## orthorhombic PdScF5 in Immm
ML-r2SCAN shifted to the HSE06 gap results
absorption coefficient at 589 nm from direct transitions: 0.0 per μm

## CaPdY2 in Cmcm
ML-DFT (r2SCAN) results
ε2^inter(1.25 eV): 24.4